Formula	Space group	Method	Remark	Result
amorphous SiO2/HfO2 with an oxide layer of 50% Cs and 50% V	-	ML-r2SCAN	a learned potential made the glass; this method failed a lab check; the HfO2 is largely crystalline	threshold voltage shift -1.273 V
tetragonal Ta4Ga4Co3NiMo4	I4/mmm	ML-r2SCAN	-	estimated E_gap 0.00 eV